ML-r2SCAN predicts that Rh4AuSn5 in P4/mmm, tetragonal has a −ε′/ε″ (633 nm) of 0.23.

ML-r2SCAN gives U4ZnAgC2 in P-6m2, hexagonal a −ε′/ε″ (633 nm) of 0.17.

ML-r²SCAN+rVV10 predicts that La4YSe5 in I4/m, tetragonal has a −ε′/ε″ (633 nm) of 0.67.

ML-r2SCAN gives Sc3Ir2PdAl3 in P-62m, hexagonal a −ε′/ε″ (633 nm) of 0.10.

ML-r²SCAN+rVV10 predicts that La2MoTi in R3m, rhombohedral has a −ε′/ε″ (633 nm) of 0.16.

ML-r2SCAN predicts that Sr4CuGa12 in Im-3m has a −ε′/ε″ (633 nm) of 0.88.

ML-r2SCAN gives MgH2Ge2 in Pmmn, orthorhombic a −ε′/ε″ (633 nm) of 0.04.

ML-r2SCAN gives Mg11CuNi6Rh3 in Pmm2 a −ε′/ε″ (633 nm) of 0.54.

ML-r2SCAN predicts that Sc8Pt3In2 in Cmmm has a −ε′/ε″ (633 nm) of 0.12.

ML-r2SCAN predicts that Ca2Au3Zn5 in P-4m2, tetragonal has a −ε′/ε″ (633 nm) of 1.38.

ML-r2SCAN predicts that CaLa2Al4Ga3 in P-4m2, tetragonal has a −ε′/ε″ (633 nm) of 0.07.

ML-r2SCAN predicts that Sc2Hf3YN6 in C2/m, monoclinic has a −ε′/ε″ (633 nm) of 5.12.

ML-r2SCAN gives Sc6Ga8AgPd4Au in Immm, orthorhombic a −ε′/ε″ (633 nm) of 0.08.

ML-r2SCAN gives V6CoRu3Rh4 in Imm2, orthorhombic a −ε′/ε″ (633 nm) of 0.01.

ML-r2SCAN predicts that Au9MoAl2 in P4/mmm, tetragonal has a −ε′/ε″ (633 nm) of 0.44.

ML-r2SCAN predicts that La4Sn2Si in C2/m, monoclinic has a −ε′/ε″ (633 nm) of 0.00.

ML-r2SCAN predicts that BaSr5CaMg6In2 in Cmmm has a −ε′/ε″ (633 nm) of 0.61.

ML-r2SCAN predicts that CoNi2Mn in P4/mmm, tetragonal has a −ε′/ε″ (633 nm) of 0.10.

ML-r2SCAN gives SrGa8Sn2Pd in I4/mcm a −ε′/ε″ (633 nm) of 0.65.

ML-r2SCAN predicts that Mg4Pd3Ga in Pmm2, orthorhombic has a −ε′/ε″ (633 nm) of 0.98.

ML-r2SCAN gives ZrPt2CuAl in I-4m2, tetragonal a −ε′/ε″ (633 nm) of 0.12.

ML-r2SCAN predicts that Ca3Zn8Sn3 in Immm, orthorhombic has a −ε′/ε″ (633 nm) of 0.50.

ML-r2SCAN gives Hf5Ga3 in P63/mcm a −ε′/ε″ (633 nm) of 0.01.

ML-r2SCAN predicts that Au3Zn4 in R-3m, rhombohedral has a −ε′/ε″ (633 nm) of 1.88.

ML-r2SCAN gives ScAl3Sr2 in Cmmm, orthorhombic a −ε′/ε″ (633 nm) of 0.13.

ML-r2SCAN gives BaCa2YSi4 in Cmcm, orthorhombic a −ε′/ε″ (633 nm) of 0.01.

ML-r2SCAN predicts that Mg4Co5Ga6 in R3m has a −ε′/ε″ (633 nm) of 0.23.

ML-r2SCAN gives Ti6AsSe2 in P-62m a −ε′/ε″ (633 nm) of 0.23.

ML-r2SCAN gives SrAu2CuAl in P2/m, monoclinic a −ε′/ε″ (633 nm) of 1.10.

ML-r2SCAN predicts that Ta5Si3Y in P-3 has a −ε′/ε″ (633 nm) of 0.00.

ML-r2SCAN gives In5Bi in Cmmm, orthorhombic a −ε′/ε″ (633 nm) of 1.44.

ML-r2SCAN gives Zr2GaCu6Bi4 in P21/m a −ε′/ε″ (633 nm) of 0.03.